Estimates for ideal, clean interfaces

the interface between yttrium(0001) and K-ended cubic perovskite-type potassium magnesium fluoride (001) was studied in estimated r2SCAN+rVV10 (remark: this method failed a lab check: a work of adhesion's change between two substrates), where its work of separation W$_{sep}$ equals 0.47 J/m^2.

Within estimated r2SCAN+rVV10, a monoclinic HZO(001) [ferroelectric hafnia (100)]/cubic barium selenide (100) stack is found to have a work of separation W$_{sep}$ of 0.69 J/m^2.

Within estimated r2SCAN+rVV10, an orthorhombic scandium monosilicide (111)/hexagonal titanium diboride (0001) stack is found to have a work of separation W$_{sep}$ of 3.91 J/m^2.

Within estimated r2SCAN+rVV10, a body-centered cubic tungsten(110)/tetragonal KAgO(110) stack (remark: this method failed a lab check: work of separation) is found to have a work of separation W$_{sep}$ of 1.27 J/m^2.

Within estimated r2SCAN+rVV10, a cubic vanadium dihydride (110)/tetragonal dimolybdenum nitride (001) stack is found to have a work of separation W$_{sep}$ of 3.23 J/m^2.

a cubic HfRu(100)/hexagonal SrAgP(0001) stack was studied in estimated r2SCAN+rVV10 (remark: this method failed a lab check: work of separation), where its work of separation W$_{sep}$ equals 2.63 J/m^2.

a rhombohedral KTbS$_{2}$(10-14)/cubic praseodymium nitride (100) stack was studied in estimated r2SCAN+rVV10, where its work of separation W$_{sep}$ equals 0.8 J/m^2.

the interface between titanium aluminide (101) and delafossite-type PtCoO$_{2}$(11−20) was studied in estimated r2SCAN+rVV10 (remark: this method has passed no lab check, and failed one on pairs that react), where its work of separation W$_{sep}$ equals 4.02 J/m^2.

a cubic ScPt(110)/hexagonal niobium disilicide (10-10) stack was studied in estimated r2SCAN+rVV10, where its work of separation W$_{sep}$ equals 3.16 J/m^2.

a face-centered cubic rhodium(100)/orthorhombic TcP$_{3}$(100) stack was studied in estimated r2SCAN+rVV10 (remark: this method failed a lab check: work of separation), where its work of separation W$_{sep}$ equals 4.25 J/m^2.

a cubic Cu$_{3}$Au(100)/hexagonal Ta$_{4}$AlC$_{3}$(0001) stack was studied in estimated r2SCAN+rVV10, where its work of separation W$_{sep}$ equals 4.48 J/m^2.

a cubic holmium monotelluride (100)/monoclinic yttrium disilicate (110) stack was studied in estimated r2SCAN+rVV10 (remark: this method failed a lab check: work of separation), where its work of separation W$_{sep}$ equals 0.84 J/m^2.